# Values estimated by a neural network for known or invented materials

We ran ML-r2SCAN+rVV10 on a-Si27.9P7.2B2.6O31.1N31.1 (remark: a learned potential made the glass) and found that its E_form is -1.8 eV atom⁻¹.
We ran ML-r2SCAN+rVV10 on a-Si20.8B11.3Ge3.2O64.8 (remark: a learned potential made the glass) and found that its E_form is -2.7 eV atom⁻¹.
We ran ML-r2SCAN+rVV10 on a-Ti17.6Nb11.4W1.8O69.2 (remark: a learned potential made the glass) and found that its E_form is -3.0 eV atom⁻¹.
We ran ML-r²SCAN on ZrCoWTa amorphous alloy (atomic ratio Zr:Co:W:Ta = 33:31:25:11) (remark: a learned potential made the glass) and found that its E_form is 0.1 eV atom⁻¹.
We ran ML-r2SCAN+rVV10 on a-Si34.2Zr2.6O42.3N20.9 (remark: a learned potential made the glass) and found that its E_form is -2.3 eV atom⁻¹.
We ran ML-r2SCAN+rVV10 on amorphous Nb47La37Si16 oxide (remark: a learned potential made the glass) and found that its E_form is -3.2 eV atom⁻¹.
We ran ML-r2SCAN+rVV10 on a-SeS (atomic ratio Se:S = 91:9) (remark: a learned potential made the glass) and found that its E_form is 0.1 eV atom⁻¹.
When amorphous Ge83B17 oxynitride with 85% N is calculated with ML-r2SCAN+rVV10 (remark: a learned potential made the glass), the E_form is -0.6 eV atom⁻¹.
We ran ML-r2SCAN+rVV10 on a-Hf27.9In6.5O65.6 (remark: a learned potential made the glass) and found that its E_form is -3.4 eV atom⁻¹.
We ran ML-r2SCAN+rVV10 on a-Bi24.6Zn19.3O56.1 (remark: a learned potential made the glass) and found that its E_form is -1.3 eV atom⁻¹.
We ran ML-r2SCAN+rVV10 on a-Ta22.1Mg11.4O66.6 (remark: a learned potential made the glass) and found that its E_form is -3.0 eV atom⁻¹.
We ran ML-r2SCAN+rVV10 on a-Sc21.6Al14.8La3.6O60 (remark: a learned potential made the glass) and found that its E_form is -3.6 eV atom⁻¹.
We ran ML-r2SCAN+rVV10 on amorphous silicon tellurium yttrium oxynitride (Si$_{0.67}$Te$_{0.18}$Y$_{0.15}$O$_{1.194}$N$_{0.488}$) (remark: a learned potential made the glass) and found that its E_form is -2.3 eV atom⁻¹.
We ran ML-r2SCAN+rVV10 on a-Si21.2P10.4O68.4 (remark: a learned potential made the glass) and found that its E_form is -2.7 eV atom⁻¹.
We ran ML-r2SCAN+rVV10 on a-GeAsTeS (atomic ratio Ge:As:Te:S = 9:14:49:28) (remark: a learned potential made the glass) and found that its E_form is 0.0 eV atom⁻¹.
We ran ML-r²SCAN on a-NiGaBN (atomic ratio Ni:Ga:B:N = 17:16:6:61) (remark: a learned potential made the glass) and found that its E_form is -0.2 eV atom⁻¹.